Predictions of a model fitted to DFT for possibly hypothetical materials (not calculations).

N$_3$NbY$_4$ (10$\bar{1}$2) [P6$_3$/mmc, No. 194]
functional: ML-DFT-r2SCAN
surface energy: 1.41 J m-2